# Machine-learning estimates for materials that may not exist (not calculations)

tantalum niobium gallium boride TaNbGaB (P3̄m1), B vacancy (V_B) diffusion, path: the easiest by ML-r2SCAN on a learned potential's paths => migration energy barrier 3.01 eV
Ra₇Na₄CaAm₄O₂₄ (P1̄), O vacancy (V_O) diffusion, ion charge: -2, path: the easiest by ML-r2SCAN on a learned potential's paths => migration energy barrier 0.87 eV
barium magnesium sulfide Ba₃MgS₄ (I4̄2m), Mgᵢ migration, ion charge: 2, path: the easiest by ML-r2SCAN on a learned potential's paths => migration energy barrier 0.80 eV
strontium zinc silicide SrZnSi (P6₃/mmc), Srᵢ migration, path: the easiest by ML-r2SCAN on a learned potential's paths => migration energy barrier 0.71 eV
TbMnSi (Pnma), Mn migration by the vacancy mechanism, path: the easiest by ML-r2SCAN on a learned potential's paths => migration energy barrier 1.30 eV
intermetallic RePd₃ (P6̄m2), Pdᵢ migration, path: the easiest by ML-r2SCAN on a learned potential's paths => migration energy barrier 0.38 eV
C₁₆H₁₈O₂ (C2/c), O vacancy (V_O) diffusion, ion charge: -2, path: the easiest by ML-r2SCAN on a learned potential's paths => migration energy barrier 1.29 eV
iridium(III) selenide (Ir₂Se₃) (Pbcn), Ir vacancy (V_Ir) diffusion, ion charge: 3, path: the easiest by ML-r2SCAN on a learned potential's paths => migration energy barrier 3.22 eV
aluminum osmium oxide AlOsO₄ (I4₁md), O vacancy (V_O) diffusion, ion charge: -2, path: the easiest by ML-r2SCAN on a learned potential's paths => migration energy barrier 1.75 eV
potassium gold selenide KAuSe₂ (I4̄2d), Kᵢ migration, ion charge: 1, path: the easiest by ML-HSE06 on a learned potential's paths => migration energy barrier 0.16 eV
TaTc (Fd-3m), Ta migration by the vacancy mechanism, path: the easiest by ML-r2SCAN on a learned potential's paths => migration energy barrier 1.62 eV
Na2ZnMn2O6 (C2/m), O migration by the vacancy mechanism, charge: -2, path: the easiest by ML-r2SCAN+rVV10 on a learned potential's paths => migration energy barrier 1.07 eV
antiperovskite Fe₃AgN, N vacancy (V_N) diffusion, path: the easiest by ML-r2SCAN on a learned potential's paths => migration energy barrier 2.91 eV
aluminum indium gallium telluride Al₃In₃Ga₂Te₁₂ (P1), Al vacancy (V_Al) diffusion, ion charge: 1, path: the easiest by ML-HSE06 on a learned potential's paths => migration energy barrier 1.30 eV
Nd₃Si₂Te₈Br (C2/c), Br vacancy (V_Br) diffusion, ion charge: -1, path: the easiest by ML-HSE06 on a learned potential's paths => migration energy barrier 1.67 eV
intermetallic Mg₇Zr₂Sc₈Zn₁₆ (P3̄m1), Sc vacancy (V_Sc) diffusion, path: the easiest by ML-r2SCAN on a learned potential's paths => migration energy barrier 1.14 eV
BaV₂O(SbO₄)₂ (C2), Ba vacancy (Vac_Ba) diffusion, ion charge: 2, path: the easiest by ML-r2SCAN+U on a learned potential's paths => migration energy barrier 2.36 eV
nickel aluminate (NiAl₂O₄) (I4₁md), Ni vacancy (V_Ni) diffusion, ion charge: 2, path: the easiest by ML-r2SCAN+U on a learned potential's paths => migration energy barrier 1.30 eV
barium zinc ruthenium oxide Ba₂Zn₃Ru₂O₁₀ (P3̄1m), Ba vacancy (V_Ba) diffusion, ion charge: 2, path: the easiest by ML-HSE06 on a learned potential's paths => migration energy barrier 2.08 eV
BiAsSO2 (I4/mmm), As migration by the interstitial mechanism, charge: 2, path: the easiest by ML-r2SCAN on a learned potential's paths => migration energy barrier 0.50 eV
NaHP₂O₆ (Iba2), P vacancy (V_P) diffusion, ion charge: 1, path: the easiest by ML-HSE06 on a learned potential's paths => migration energy barrier 1.63 eV
dimolybdenum nitride (Mo₂N) (Pbcn), Mo vacancy (V_Mo) diffusion, path: the easiest by ML-r2SCAN on a learned potential's paths => migration energy barrier 2.22 eV
Li21Ir3Pb12O35 (R3), Li migration by the vacancy mechanism, charge: 2, path: the easiest by ML-r2SCAN on a learned potential's paths => migration energy barrier 0.88 eV
BaCaB₈O₁₄ (C2/c), Caᵢ migration, ion charge: 2, path: the easiest by ML-r2SCAN on a learned potential's paths => migration energy barrier 1.76 eV